Surrogate-model predictions

formula  symmetry  system  method  migration barrier [eV]
GeO2  P3121  C migration by the interstitial mechanism, α-quartz, charge +2  ML-predicted r²SCAN  1.33
rock-salt TiN  -  migration of the Zr$_{N}$–Va$_{N}$ pair  surrogate r²SCAN  3.75
bixbyite In$_2$O$_3$  -  migration of the Ga$_{In}$–Va$_{In}$ pair, 3- charge state  estimated r²SCAN  2.2
HfSiO4  I41/amd  N migration by the interstitial mechanism, zircon-type, charge +1  ML-estimated r²SCAN  1.96
SiC  P63mc  Nb migration by the vacancy mechanism, 4H, on C's site, paired with a vacancy of C, charge 0  ML-estimated r²SCAN  5.18
zinc-blende ZnS  -  migration of the Ni$_{Zn}$–Va$_{Zn}$ pair, 1- charge state  ML-r²SCAN  1.3
hexagonal BN  -  diffusion of interstitial Ru, neutral charge state  surrogate HSE  0.37
ZnSe  F-43m  Sn migration by the interstitial mechanism, zinc-blende, charge +2  estimated r²SCAN  1.1
anatase TiO$_2$  -  diffusion of interstitial Si, 2+ charge state  surrogate HSE  1.3
corundum Al$_2$O$_3$  -  migration of the Nb$_{Al}$–Va$_{Al}$ pair, 2- charge state  ML-r²SCAN  2.69
tetragonal SrTiO$_3$  -  diffusion of interstitial Cu, 3+ charge state  ML-r²SCAN  1.7
rock-salt TaC  -  migration of the Pt$_{C}$–Va$_{C}$ pair  ML-estimated r²SCAN  3.92
CdTe  F-43m  Zr migration by the interstitial mechanism, zinc-blende, charge +2  surrogate HSE  1.25
bixbyite Sc$_2$O$_3$  -  diffusion of interstitial Zr, neutral charge state  ML-predicted r²SCAN  1.9
monoclinic ZrO$_2$  -  diffusion of interstitial C, 2+ charge state  ML-predicted r²SCAN  1.24
monoclinic HfO$_2$  -  diffusion of interstitial N, 1- charge state  ML-r²SCAN  1.88
β-Ga$_2$O$_3$  -  diffusion of interstitial C, 2+ charge state  estimated HSE  1.33
SnO2  P42/mnm  Mo migration by the vacancy mechanism, rutile, on Sn's site, paired with a vacancy of Sn, charge -2  ML-predicted HSE  3.91
wurtzite ZnO  -  diffusion of interstitial Mn, 3+ charge state  surrogate HSE  0.88
tetragonal SnO  -  diffusion of interstitial Co, 2+ charge state  ML-estimated r²SCAN  0.62
ordered crystalline InGaZnO$_4$  -  diffusion of interstitial vanadium, 3+ charge state  ML-HSE  1.17
wurtzite GaN  -  migration of the Nb$_{Ga}$–Va$_{Ga}$ pair, 2- charge state  surrogate r²SCAN  2.55
zinc-blende GaSb  -  diffusion of interstitial Ti, 2+ charge state  ML-estimated r²SCAN  1.26
fcc Au  -  migration of the As$_{Au}$–Va$_{Au}$ pair  ML-predicted r²SCAN  0.31
hcp Co  -  migration of the Be$_{Co}$–Va$_{Co}$ pair  estimated r²SCAN  0.68
CaF2  Fm-3m  Be migration by the vacancy mechanism, fluorite-type, on Ca's site, paired with a vacancy of Ca, charge -2  ML-predicted r²SCAN  1.43
orthorhombic NiSi  -  migration of the Al$_{Si}$–Va$_{Si}$ pair  ML-predicted r²SCAN  1.67
Y3Al5O12  Ia-3d  Mo migration by the interstitial mechanism, garnet, charge 0  ML-predicted HSE  1.01
bixbyite Y$_2$O$_3$  -  diffusion of interstitial Co, 3+ charge state  surrogate r²SCAN  1.55
diamond-cubic Si  -  migration of the Pd$_{Si}$–Va$_{Si}$ pair, neutral charge state  ML-estimated r²SCAN  1.22
orthorhombic Si$_2$N$_2$O  -  diffusion of interstitial I, 1+ charge state  estimated r²SCAN  0.76
BeO  P63mc  S migration by the interstitial mechanism, wurtzite, charge +2  estimated r²SCAN  2.05